NiFe2B(110) surface (F-43m) | ML-r²SCAN | WF 4.75 eV
Ga6Zn4LiAs11P(0001) surface (P-3m1) | ML-r²SCAN | WF 5.02 eV
Ga12FeSc4(211) surface (Im-3m) | ML-r²SCAN | WF 4.15 eV
AgMnV2(001) surface (P4/mmm) | ML-r²SCAN | WF 3.88 eV